HfWC2 (R-3m), (21-31) surface; ML-RPBE; adsorption energy of H by RPBE -0.4 eV
NaBaGe (Cmcm, no. 63), (001) slab; ML-RPBE; adsorption energy of S by RPBE -2.1 eV
ScCuCr3 (Pm-3m, no. 221), (110) slab; ML-RPBE; adsorption energy of H by RPBE -0.8 eV
RhBi4 (Fddd, no. 70), (111) slab; ML-RPBE; adsorption energy of OH by RPBE 0.3 eV